These calculated values have been blurred a little, so none is exact

Q: What does approximate HSE06 give for N on the O site paired with Y replacing a Hf atom in ferroelectric orthorhombic HfO2?
A: The association energy for N_O(-1) + Y_Hf(-1) → N_O–Y_Hf(-2) is -0.42 eV.